Estimates, from a fitted model

For each compound: ML-estimated Debye temperature [kelvin]; ML-estimated volume per atom [Å³]; ML-estimated hardness [HV]; ML-estimated bulk modulus [GPa]
CdIr3C, 280, 13.61, 824, 243
Pd5SiAs2, 230, 15.02, 363, 145
Mn6AgV7O24, 400, 12.97, 576, 95
Y2CoPtO6, 400, 11.56, 1025, 191
GdSi3Ir, 360, 17.03, 614, 136
ZrSTe, 220, 26.0, 160, 35.1
Rh16.32Ni0.68S15, 370, 15.38, 700, 159
TaSrS2 (P-6m2), 310, 20.2, 493, 96
trigonal GeIn4Te7 (#164), 160, 33.5, 153, 26.5
Tb0.46La0.54RhIn5, 240, 23.2, 217, 75
Tm2InPd2, 210, 21.0, 460, 92
CeNi2Al (P63/mmc), 270, 17.02, 516, 91
SnTe2, 150, 31.5, 94, 29.0
Cr6Si5, 680, 12.23, 1096, 163
HfClNi4Al2, 300, 13.92, 477, 136
Zr5RhSb3, 300, 21.1, 602, 120
B2Pd (Pmmn), 500, 9.31, 1580, 217
Mn2.128Cr0.532Rh5Si2, 360, 13.48, 715, 204
FeSnS2 (Cm), 260, 20.1, 170, 45.3